Rough figures, taken from calculations and perturbed at random

approximate HSE06 predicts that vacancy-assisted N on C sites (with V_C), q = +2 in SiC (3C, unpaired electrons: 1) has a migration barrier (in all three dimensions) of 4.71 eV.

approximate r2SCAN gives the 0 state of Ge on interstitial sites in orthorhombic YF3 a migration barrier (along [0 1 0]) of 0.17 eV.

approximate r2SCAN gives Ta_Ni bound to a nearest-neighbour Ni vacancy in Ni (Fm-3m) (fcc) a hopping barrier for long-range diffusion (in all three dimensions) of 1.62 eV.

approximate r2SCAN gives In migration by the vacancy mechanism in Al2O3 (C2/m) (θ-phase, on Al's site, paired with a vacancy of Al, charge -3) a migration enthalpy (along [0 1 0]) of 2.03 eV.

approximate HSE06 gives the Y_Ti–V_Ti complex carrying total charge -5 in TiO2 (anatase) (remark: The guest and the vacancy have formal charges of one sign, so they may repel, and be kept together only by the definition) a migration enthalpy (along [0 1 0]) of 2.54 eV.

approximate HSE06 predicts that the Ga interstitial in charge state +1 in BeO (P63mc) (wurtzite) has an activation energy for migration (within the (0 0 1) plane) of 0.81 eV.

approximate r2SCAN predicts that the interstitial As atom in charge state -1 in ZrO2 (monoclinic) has a migration barrier (within the (1 0 0) plane) of 1.64 eV.

approximate HSE06 gives the -2 state of Sn_Ga–V_Ga pair in zinc-blende GaAs a diffusion barrier (in all three dimensions) of 2.44 eV.

approximate HSE06 predicts that interstitial Cu atoms in the +1 charge state in SnO (tetragonal) has an energy barrier for diffusion (excluding formation) (within the (0 0 1) plane) of 0.2 eV.

approximate r2SCAN gives the +4 state of interstitially diffusing Si in GeO2 (α-quartz) (remark: The lowest form's or the saddle's largest moves, in the smaller cell and then in HSE06, add up to over 0.8 Å, so HSE06's value is less sure) a rate-limiting migration barrier (along [0 0 1]) of 1.26 eV.

approximate r2SCAN predicts that the -1 state of In(Zn) diffusing via V(Zn) in ZnS (F-43m) (zinc-blende) has a migration barrier (in all three dimensions) of 1.12 eV.

approximate HSE06 gives Cr on interstitial sites carrying total charge +1 in Si3N4 (β-phase, unpaired electrons: 5) a migration barrier (along [0 0 1]) of 0.09 eV.

approximate r2SCAN gives B interstitial in the -1 charge state in Hf0.5Zr0.5O2 in hafnia's polar orthorhombic form, with Hf and Zr in alternate (001) planes a migration energy (along [0 0 1]) of 1.25 eV.

approximate r2SCAN predicts that Ge in interstitial configuration carrying total charge +2 in MoS2 (bulk 2H) (remark: r2SCAN's barrier changed by -0.16 eV from the smaller supercell to the larger, so it may not be converged in the cell's size) has a hopping barrier for long-range diffusion (within the (0 0 1) plane) of 1.27 eV.

approximate HSE06 gives C in interstitial configuration in charge state -2 in fluorite CaF2 (unpaired electrons: 2) (remark: In r2SCAN a form with the displaced host atom further from the guest, or the host further rearranged, lies up to 0.3 eV below the lowest compact form) a migration barrier (within the (1 1 1) plane) of 0.28 eV.